ML estimates for known or invented materials.

## Mn3PdF8 (Cmmm), (010) surface, from the bulk band edges
ML-HSE06 results
E_vac − E_VBM: 7.39 eV

## trigonal TiN2O6F2 (P-3, #147), (0001) facet, from the bulk band edges
ML-r2SCAN+rVV10 results
E_vac − E_VBM: 8.76 eV

## orthorhombic Cd2RuS4 (Pbam, #55), (0 1 0) facet, from the bulk band edges
ML-r²SCAN results
E_vac − E_VBM: 5.32 eV

## tetragonal BeZnS2 (I-42d, #122), (2 1 1) facet, from the bulk band edges
ML-HSE06 results
E_vac − E_VBM: 6.99 eV

## monoclinic LiCrP2O7 (P21, #4), (0 0 1) facet, from the bulk band edges
ML-HSE06 results
E_vac − E_VBM: 9.86 eV

## monoclinic La12Bi3SbO28 (C2/m, #12), (2 0 -1) facet, from the bulk band edges
ML-HSE06 results
E_vac − E_VBM: 6.72 eV

## rhombohedral Ba2Zr7O16 (R-3, #148), (01-12) facet, from the bulk band edges
ML-HSE06 results
E_vac − E_VBM: 7.10 eV

## Al2Ga2Co2O9 (I-42m), (100) surface, from the bulk band edges
ML-r²SCAN results
E_vac − E_VBM: 7.15 eV

## Y4N2S3 (Pnnm), (101) surface, from the bulk band edges
ML-HSE06 results
E_vac − E_VBM: 5.31 eV

## rhombohedral CsKCa6Si2As2 (R3m, #160), (10-11) facet, from the bulk band edges
ML-HSE06 results
E_vac − E_VBM: 2.70 eV

## monoclinic Sc2Ti2O7 (C2/m, #12), (0 1 0) facet, from the bulk band edges
ML-r²SCAN results
E_vac − E_VBM: 6.97 eV

## orthorhombic Sr2V2O7 (Cmc21, #36), (0 1 0) facet, from the bulk band edges
ML-HSE06 results
E_vac − E_VBM: 7.79 eV